Rough figures, taken from calculations and perturbed at random

crystal  symmetry  case  theory  remark  result
zinc-blende BAs  F-43m  interstitial Ga diffusion, 1+ charge state  approximate HSE06  r2SCAN's barrier changed by -0.38 eV from the smaller supercell to the larger, so it may not be converged in the cell's size; In r2SCAN a form with the displaced host atom further from the guest, or the host further rearranged, lies up to 0.8 eV below the lowest compact form; The lowest form's or the saddle's largest moves, in the smaller cell and then in HSE06, add up to over 0.8 Å, so HSE06's value is less sure  migration energy (Em) for three-dimensional transport 1.28 eV
C  Fd-3m  complex of the C self-interstitial and a substitutional Sn impurity  approximate HSE06  Sn_C–C_i(+1) may not be converged; Sn_C–C_i(0) may not be converged  (0/+1) thermodynamic transition level above the valence band edge 1.09 eV
MoS2  P63/mmc  Li migration by the interstitial mechanism, bulk 2H, charge +1  approximate r²SCAN  -  migration energy in the (0 0 1) plane 0.39 eV
wurtzite GaN  P63mc  complex of a substitutional Mg impurity at the Ga site and a substitutional Fe impurity at the Ga site  approximate HSE06  -  Eb for p-type limit, EF = Ev (positive = bound) 0.14 eV
corundum (Al2O3)  -  complex of a substitutional La impurity at the Al site and a substitutional C impurity at the Al site  approximate HSE06  C_Al–La_Al(-4) has rearranged away from the named sites; the host may rearrange around C_Al–La_Al(-4); C_Al–La_Al(-4) may not be converged; the host may rearrange around C_Al(-3)  Eb for C_Al⁻³ + La_Al⁰ + e⁻ -> (C_Al-La_Al)⁻⁴ (positive = bound) 2.18 eV
beta-Si3N4  -  complex of a Si-on-N antisite defect and a substitutional C impurity at the N site  approximate HSE06  -  Eb for neutral defects (positive = bound) 3.89 eV
rutile SnO2  P42/mnm  vacancy of O next to interstitial H  approximate HSE06  the atom fills the vacancy  Eb for V_O⁰ + H_i⁺¹ -> (V_O-H_i)⁺¹ (positive = bound) 0.06 eV
quartz (SiO2)  P3221  complex of an O-site vacancy and a substitutional F impurity at the O site  approximate HSE06  -  (0/+1) thermodynamic transition level below the conduction band edge 2.82 eV
zinc-blende Si0.5Ge0.5  -  complex of a F interstitial defect and a substitutional B impurity at the Si site, ordered arrangement of the alloy atoms  approximate HSE06  B_Si–F_i(0) can rearrange into a lower defect; B_Si–F_i can rearrange into a lower defect; B_Si(-1) can rearrange into a lower defect; F_i can rearrange into a lower defect  Eb for neutral defects (positive = bound) 1.22 eV
cubic Y2O3  -  complex of a substitutional N impurity at the O site and a substitutional Ca impurity at the Y site  approximate HSE06  -  (+2/+3) thermodynamic transition level above the valence band edge 1.49 eV
ferroelectric orthorhombic HfO2  -  complex of an O-site vacancy and a substitutional La impurity at the Hf site  approximate HSE06  -  (−3/−1) thermodynamic transition level above the valence band edge 5.34 eV
fcc Ni  Fm-3m  V_Ni-mediated Co_Ni diffusion  approximate r²SCAN  -  migration energy (Em) for three-dimensional transport 1.59 eV
β-Ga2O3  C2/m  interstitial Ge diffusion, 2+ charge state  approximate r²SCAN  -  migration energy barrier along the [0 1 0] direction 1.34 eV
h-BN  P63/mmc  N on B's site next to O on N's site  approximate HSE06  the host may rearrange around N_B(-1)  Eb for N_B⁻¹ + O_N⁰ -> (N_B-O_N)⁻¹ (positive = bound) 4.62 eV
Si-I  -  complex of a substitutional Se impurity and a substitutional Pt impurity  approximate HSE06  -  Eb for Pt_Si⁰ + Se_Si⁺¹ -> (Pt_Si-Se_Si)⁺¹ (positive = bound) 1.78 eV
zircon (ZrSiO4)  -  complex of a H interstitial defect and a substitutional Al impurity at the Si site  approximate HSE06  -  Eb for Al_Si⁻¹ + H_i⁻¹ -> (Al_Si-H_i)⁻² (positive = bound) -0.2 eV